Surrogate-model predictions

Crystal, Symmetry, System, Method, Remark, Result
InGaZnO4, P2/m, "F_O-W_In pair, an ordered alloy", ML-HSE06, shallow levels aren't counted, position of the +3/+2 level above the VBM 2.33 eV
β-Si3N4, -, Be substituting for Si next to substitutional K on the Si site, ML-predicted HSE06, shallow levels aren't counted, transition level above valence band (-4/-5) 3.78 eV
θ-Al2O3, -, Be on Al's site next to Ge on Al's site, surrogate HSE06, shallow levels aren't counted, ε(0/-2) referenced to the valence band edge 5.65 eV
2H-AlN, -, nearest-neighbor pair of interstitial Na and a C_N substitution, estimated HSE06, shallow levels aren't counted, (+4/+2) level measured from the valence band maximum 0 eV
monoclinic ZrO2, -, "nearest-neighbor pair of an extra, interstitial Cu atom and Si on the Zr site", estimated HSE06, shallow levels aren't counted, ε(+1/-1) − E_V 4.3 eV
HfZrO4, Pc, "Al_Zr-N_i complex, an ordered alloy", ML-HSE06, shallow levels aren't counted, transition level above valence band (+1/0) 2.57 eV
bixbyite In2O3, -, Nb-on-In substitution as a nearest neighbour of Ga occupying one O site, surrogate HSE06, shallow levels aren't counted, +5/+2 level relative to the VBM 1.33 eV
wurtzite GaN, P63mc, interstitial Cr next to interstitial Cr, ML-HSE06, shallow levels aren't counted, transition level above valence band (+3/+2) 0.9 eV